Machine-learning estimates, not calculations

ML-HSE06 gives arsenic substituting for hafnium paired with tantalum in place of one hafnium atom in monoclinic HfO2 a binding energy evaluated at the host's own trapped hole's level of 0.03 eV. ML-predicted HSE06 gives a missing carbon atom next to a manganese interstitial in 3C-SiC [F-43m] a binding energy (positive if they attract) (v_C(+2) + Mn_i(0) → v_C–Mn_i(+2)) of 2.18 eV. ML-predicted HSE06 predicts that Re in place of one Al atom paired with Sn substituting for Al in θ-Al2O3 [C2/m] has a binding energy evaluated at the conduction band's bottom of 0 eV. ML-HSE06 gives a Ni_i interstitial paired with a nickel interstitial in Si-I a complex binding energy, Ni_i(0) + Ni_i(0) → Ni_i–Ni_i(0) of 0.12 eV.